Please note that all values here are machine-learned estimates of the indicated method's results, not actual calculations or measurements. Some random noise has been added.

For a system consisting of the Pt(111)/rock salt-type VN(001) interface with 9.8 Ti atoms per square nanometre (remark: not checked against measurements), the ML-r2SCAN relaxed work of separation (cost per unit area of detaching the film, with the impurity on the more favourable face) is 2.2 J/m2.
ML-r2SCAN predicts the relaxed separation work for Pt3Sn(111) bonded to rutile-type MgF2(101) with a sheet density of 1.4e15 C atoms per cm² in between (remark: not checked against measurements) to be 0.0 J/m2.
Within ML-r2SCAN+rVV10, the separation energy per unit area (after relaxation, impurity kept on the side that minimizes the energy) for an overlayer of In(101) on TiSi-ended Ti5Si3(10-11) (Mn5Si3 structure) with 5.7 B atoms per square nanometre at the buried interface (remark: this method has passed no lab check, and failed one on pairs that react) comes to 1.9 J/m2.
Based on ML-r2SCAN+rVV10, the relaxed film-substrate work of separation for a layer of Au(111) on a substrate of CeO2(110) (fluorite structure) with an amount of C equivalent to 0.18 ML sandwiched between them (remark: this method failed a lab check: a work of adhesion's change between two substrates) is estimated at 1.2 J/m2.
With the ML-r2SCAN functional, the separation energy per unit area (after relaxation, impurity kept on the side that minimizes the energy) for Zn(0001)/LiGaO2(100) (β-NaFeO2 structure) with a sheet density of 3.2e14 C atoms per cm² between film and substrate (remark: not checked against measurements) works out to 1.47 J/m2.
With exchange and correlation described by ML-r2SCAN+rVV10, the relaxed work of separation for the Al3Sc(111)/Sn-ended 211 MAX-type Zr2SnC(0001) stack with Si at a coverage of 0.38 ML between the layers (remark: this method has passed no lab check, and failed one on pairs that react) is 1.2 J/m2.
Modelling Au(001) on C-ended WC(0001) (tungsten carbide structure) with H at a coverage of 0.55 ML trapped beneath the film (remark: not checked against measurements) with ML-r2SCAN, one finds that the relaxed work of separation is about 1.2 J/m².
According to ML-r2SCAN+rVV10, the film-substrate work of separation (including relaxation, with the impurity remaining on the surface where it is more stable) for Ga(010) on rutile-type MgF2(100) with 1.4e15 atoms/cm² of H between them (remark: this method failed a lab check: a work of adhesion's change between two substrates) equals about 0.37 J/m2.
If ML-r2SCAN is used for Al(111) deposited over 1/2 ML of F on MgB-ended aluminium diboride-type MgB2(10-14) (remark: not checked against measurements), the resulting work of separation (relaxed separated slabs minus the joined interface, per unit area, with the impurity on its preferred side) is about 0.41 J/m2.
At the ML-r2SCAN+rVV10 level, the relaxed separation work for Hf-ended aluminium diboride-type HfB2(0001) coated with Ca(001), with 13.9 atoms of O per square nanometre at the boundary (remark: this method has passed no lab check, and failed one on pairs that react) is 2.2 J/m2.
When the Cu(111)/IrO2(101) (rutile structure) boundary decorated with C at 3/4 monolayer coverage (remark: not checked against measurements) is treated with ML-r2SCAN, the relaxed adhesion energy (work per area to split the interface, minimized over which surface keeps the impurity) is 0.87 J/m2.
